Surrogate-model predictions

| compound | symmetry | case | theory | binding energy (positive if they attract) (Fermi level at the conduction band's bottom) [eV] |
|---|---|---|---|---|
| orthorhombic hafnium(IV) oxide (HfO2) | Pca2_1 | (Li_Hf–Y_Hf) defect complex | ML-estimated HSE06 | -0.34 |